| compound | symmetry | method | remark | top zone-centre optical mode [cm-1] |
|---|---|---|---|---|
| Mn2AlGe3As4 | P6_3/mmc | ML-DFT (r2SCAN) | without LO-TO splitting | 340 |